# Output of a DFT surrogate (not calculations)

* Al2Se2S8Cl2O3 [C2/m, monoclinic]: ML-r2SCAN shifted to the HSE06 gap n_∞ 2.24
* actinium nickel sulfide Ac4NiS7 [Cm, monoclinic]: ML-r2SCAN shifted to the HSE06 gap n_∞ 2.42
* TlBaLaSi3O9 [Cc]: ML-r2SCAN shifted to the HSE06 gap n_∞ 1.75
* cesium tin hydride CsSnH2 [P1, triclinic]: ML-r2SCAN shifted to the HSE06 gap n_∞ 2.17
* radium aluminum plutonium oxide Ra2AlPuO6 [P-1, triclinic]: ML-r2SCAN shifted to the HSE06 gap n_∞ 2.10
* Sr2Sb2Te5 [Ima2]: ML-r2SCAN+rVV10 shifted to the HSE06 gap n_∞ 4.03
* C7H8N2O2 [Cc, monoclinic]: ML-r2SCAN+rVV10 shifted to the HSE06 gap n_∞ 1.82
* Ni2Nb2Se2O11 [P3_121, trigonal]: ML-r2SCAN+U shifted to the HSE06 gap n_∞ 2.08
* rubidium gold chloride Rb4AuCl3 [Cmmm, orthorhombic]: ML-r2SCAN+rVV10 shifted to the HSE06 gap n_∞ 1.71
* SmKGeSe4 [P2_1/m, monoclinic]: ML-r2SCAN+rVV10 shifted to the HSE06 gap n_∞ 2.41
* sodium titanium arsenide Na2TiAs2 [Ibam, orthorhombic]: ML-r2SCAN shifted to the HSE06 gap n_∞ 3.11
* C20H32Ag2N6S6As2 [P-1, triclinic]: ML-r2SCAN+rVV10 shifted to the HSE06 gap n_∞ 1.89
* TlRbTeSe4 [Cm, monoclinic]: ML-r2SCAN+rVV10 shifted to the HSE06 gap n_∞ 3.13
* Cs3MgMn2Cl9 [R3m]: ML-r2SCAN+U+rVV10 shifted to the HSE06 gap n_∞ 1.73
* KGe4PO11 [P-1]: ML-r2SCAN shifted to the HSE06 gap n_∞ 1.69
* C4H9Br2NO2Pb2 [P-1, triclinic]: ML-r2SCAN+rVV10 shifted to the HSE06 gap n_∞ 1.92
* magnesium manganese copper fluoride MgMnCuF8 [P4_2/mnm, tetragonal]: ML-r2SCAN+U shifted to the HSE06 gap n_∞ 1.593
* FrAuNH3 [C2/c, monoclinic]: ML-r2SCAN shifted to the HSE06 gap n_∞ 2.32
* verneite (Al2Ca3Na2F14): ML-r2SCAN shifted to the HSE06 gap n_∞ 1.407
* rubidium strontium niobium telluride RbSrNbTe4 [P2_1/m, monoclinic]: ML-r2SCAN+rVV10 shifted to the HSE06 gap n_∞ 2.67
* MnN2F2 [C2/m]: ML-r2SCAN+rVV10 shifted to the HSE06 gap n_∞ 1.466
* C28H18N4O2 [P-1, triclinic]: ML-r2SCAN+rVV10 shifted to the HSE06 gap n_∞ 2.03
* TlGaS2 [C2/c]: ML-r2SCAN+rVV10 shifted to the HSE06 gap n_∞ 2.57
* WCa2TeO8 [Pnc2, orthorhombic]: ML-r2SCAN shifted to the HSE06 gap n_∞ 1.92